The following values are all machine-learning estimates of the named functional's results, rather than calculations or measurements. Some random noise has been added.

In the case of PtCoO2(11-20) (delafossite structure) covered first with 2.6 atoms/nm² of B and then with W(110) (remark: this method has passed no lab check, and failed one on pairs that react), the relaxed work of adhesion from ML-predicted r2SCAN+rVV10 is about 4.0 J/m2.
The binding energy of the added interstitial that ML-predicted HSE06 assigns to germanium containing an extra Ni atom between lattice sites attached to a dopant-vacancy complex of composition Bi4V (remark: all defects neutral) is 0.93 eV.
For Cr at a site normally held by N adjacent to the Ta_i defect in orthorhombic Si2N2O, ML-predicted HSE06 gives the defect binding energy (pair and separate parts all uncharged, positive means bound) as about 4.9 eV.
The ML-predicted r2SCAN value of the solute segregation energy (energy with the dopant at its preferred interface site less that with it in the semiconductor) for the Au2Ga (relaxed from COD 1510410)/Si(001) interface with a single P atom replacing Si (remark: an idealized interface) is -0.61 eV.
[ML-predicted r2SCAN] The segregation energy per dopant atom for Mn at an interstitial site at the junction of LaSe and SiGe(001) (remark: an idealized interface) is -0.7 eV.
ML-predicted r2SCAN+rVV10 | β-YF3-type YF3(010) coated with Cd(0001), with 6.0 atoms/nm² of F at the boundary (remark: this method failed a lab check: a work of adhesion's change between two substrates) | relaxed work of separation (cost per unit area of detaching the film, with the impurity on the more favourable face) | about 0.76 J/m²
Modelling germanium containing an interstitial Ta atom attached to a dopant-vacancy complex of composition C3V with ML-predicted HSE06, one finds that the interstitial binding energy (relative to the existing neutral cluster and a distant neutral interstitial, positive if bound) is 5.9 eV.
The ML-predicted HSE06 result for the pair binding energy of the nearest-neighbour pair of one Al atom in an interstitial position and Br substituting for Se in bulk 2H-WSe2 (remark: all defects neutral) is about 0.3 eV.
Here the pairing energy (isolated neutral defects minus neutral pair, positive if bound) for the Al_i defect immediately neighbouring an interstitial F atom in SiGe (F-43m) is given by ML-predicted HSE06 as about 1.4 eV.
